According to ML-r²SCAN+rVV10, a (010)-oriented ordered Sn0.75Ge0.25Se surface [Pmn2_1] has a surface energy per unit area of 0.27 J m-2.

At the ML-DFT (r2SCAN) level, a (100)-oriented N6O18SnZn2 surface [P2_1/c] shows a surface energy per unit area of 0.18 J m-2.

At the ML-r²SCAN+rVV10 level, a (10-1)-oriented Cl4KTlZn surface [P2_1/m] shows a surface energy per unit area of 0.21 J m-2.

According to ML-r²SCAN+rVV10, a (121)-oriented RhSc8Sn2 surface [Immm] has a surface energy per unit area of 1.37 J m-2.

At the ML-r²SCAN+rVV10 level, the (100) surface of Sr2Y2Se5 [Pnma] shows a surface energy per unit area of 0.70 J m-2.

According to ML-DFT (r2SCAN), a (01-15)-oriented AuGa2La2 surface [R-3m] has a surface energy per unit area of 0.84 J m-2.

At the ML-DFT (r2SCAN) level, the (110) surface of CaPt4Ge12 [Im-3] shows a surface energy per unit area of 0.97 J m-2.

According to ML-DFT (r2SCAN), the (02-21) surface of Ca4Bi2O9 [R32] has a surface energy per unit area of 1.02 J m-2.

At the ML-DFT (r2SCAN) level, a (021)-oriented ordered AuIn0.875Ga0.125SeTe surface [C2] shows a surface energy per unit area of 0.26 J m-2.

At the ML-DFT (r2SCAN) level, a (102)-oriented Ga7O14Y3 surface [Amm2] shows a surface energy per unit area of 1.16 J m-2.

At the ML-DFT-PBEsol level, a (0001)-oriented C3N2SrZr4 surface [R-3m] shows a surface energy per unit area of 1.64 J m-2.

At the ML-r²SCAN+rVV10 level, a (131)-oriented BaH2O4Pd surface [C2/m] shows a surface energy per unit area of 0.71 J m-2.

At the ML-r²SCAN+rVV10 level, a (100)-oriented C4Hf8N3 surface [C2/m] shows a surface energy per unit area of 2.18 J m-2.

According to ML-r²SCAN+rVV10, the (011) surface of Ca2MgSn3I12 [Pm] has a surface energy per unit area of 0.18 J m-2.

According to ML-r²SCAN+rVV10, a (110)-oriented Ca2HgSTe2 surface [Cmc2_1] has a surface energy per unit area of 0.42 J m-2.

At the ML-DFT (r2SCAN) level, the (110) surface of K6Ni5F16 [Cmce] shows a surface energy per unit area of 0.51 J m-2.

According to ML-DFT (r2SCAN), the (010) surface of ScAl3N4 [Amm2] has a surface energy per unit area of 1.97 J m-2.

At the ML-DFT (r2SCAN) level, a (101)-oriented Au2Rh surface [I4/mmm] shows a surface energy per unit area of 1.34 J m-2.

At the ML-r²SCAN+rVV10 level, a (111)-oriented HfNi surface [Cmcm] shows a surface energy per unit area of 2.20 J m-2.

According to ML-DFT (r2SCAN), a (211)-oriented Fe2GdO6Y surface [Pmc2_1] has a surface energy per unit area of 1.36 J m-2.

According to ML-DFT (r2SCAN), a (20-23)-oriented As18Fe4La3YZr3 surface [P6_3mc] has a surface energy per unit area of 1.00 J m-2.

At the ML-DFT (r2SCAN) level, the (001) surface of KSrBi2O6 [I-42m] shows a surface energy per unit area of 0.82 J m-2.

According to ML-DFT (r2SCAN), a (110)-oriented S3TiY4 surface [I4/mmm] has a surface energy per unit area of 0.94 J m-2.

At the ML-r²SCAN+U+rVV10 level, a (010)-oriented CaO2Ra surface [Cmcm] shows a surface energy per unit area of 0.72 J m-2.